Estimates, from a fitted model

ML-estimated optical dielectric constant
AuAsS4 (P-1, No. 2): 6.7
KFeMo2O8: 3.72
Co3P10O9: 6.8
CoBa2SO6: 3.28
Al0.64Ga0.0575In0.13B0.1725N: 4.45
BaAl2Se4: 4.78
RbMnS2O8: 2.71
TaCd2O4: 4.40
copper(I) fluoride: 3.43
CoBi0.08In1.92S4: 7.4
Mn3Ti4SrO12: 5.8
BiLaO3 (R-3c, No. 167): 5.5
TeS: 11.4
Ba2PO4: 3.21
GeZr0.43Ti0.57O3: 5.3
Pr2Si2TeO6: 4.04
Pb0.299Eu0.6976S: 7.7
CaY2S4: 5.6
Ir2O5H4: 5.4
Te4Bi2Ge2S: 29.4
Ca0.977Bi0.023O: 3.49
PF3Br2: 2.53
Ca13Ta6O28: 3.79
Lu0.1Sc0.9F3: 2.01
La0.0065Ga0.23Al0.64In0.1235N: 4.59
Sr2FeCl2O2: 3.78
LaAs7Se2O18: 3.37
Cd3Si2: 17.6
CsMnAs0.85P0.15: 7.8
scandium trihydride (Pnma, No. 62): 7.5
PdTa2S5: 16.0
W6Fe3Cd2Rb3S26: 6.0